## Pb(001) on BaO-ended BaSnO3(001) (cubic perovskite structure)
ML-r2SCAN+rVV10 results
remark: this method failed a lab check
contact angle: 86 degrees